Formula & Space group & Functional & RI \\
\hline
triclinic ordered Cs0.5K0.5LaO2 & P-1 & ML-r2SCAN0, of the electrons alone, at long wavelengths & 1.80 \\